Estimates, from a fitted model

# ML-estimated heat of formation [eV/atom]
HMoN2 (#146) is -0.23
Al4CIOF11 is -3.19
SrNb2Sb2F22 is -2.88
S6I2O11 is -1.01
Li10Y3In8Sn6 is -0.46
FeC0.9009Al0.0091 (#216) is 0.06
VFe2 is -0.12
Li4Sc2Te3Se2O17 is -1.96
B4N is -0.45
YCo is -0.17
CrCu is 0.10
Ba3O2 is -2.24
EuTi3Ga4Fe6Pt is -0.45
TaZnNi4 is -0.29
SiC3N4O2 is -0.52
AgBiF4 is -2.00